a TiN(100) (Fm-3m)/BaCu2O2(101) (I41/amd) stack was studied in ML-r2SCAN+rVV10 with HSE06 band edges (remark: this method failed a lab check), where its Schottky barrier height for electrons equals 0.24 eV.
Within ML-r2SCAN+rVV10 with HSE06 band edges, a Ni2Si(001) (Pnma)/GaO2H(100) (Pnma) stack (remark: this method failed a lab check) is found to have a Schottky barrier height for electrons of 0.82 eV.
Within ML-r2SCAN+rVV10 with HSE06 band edges, an In(001) (I4/mmm)/AlSb(111)A (F-43m) stack, lattice match 4 (remark: this method failed a lab check) is found to have a Schottky barrier height for electrons of 1.03 eV.
Within ML-r2SCAN+rVV10 with HSE06 band edges, a W2C(101) (Pbcn)/YN(10-10) (P63mc) stack, lattice match 4 (remark: this method failed a lab check) is found to have a Schottky barrier height for electrons of 0.73 eV.